{"formula": "Sr₃WN₄", "sg": "C2/c, monoclinic", "case": "(001) face", "xc": "ML-r2SCAN", "ionization potential [eV]": 3.4}
{"formula": "RbSm2CuSe4", "sg": "Cmcm", "case": "(131) surface", "xc": "ML-r2SCAN+rVV10", "remark": "4f levels left out", "ionization potential [eV]": 4.5}